compound  space group  system  theory  ionization potential (IP) [eV]
Al2TeS2  I41md  (100) surface  ML-r²SCAN+rVV10  5.62
InYTe₃(012) slab  No. 70  -  ML-r²SCAN  5.52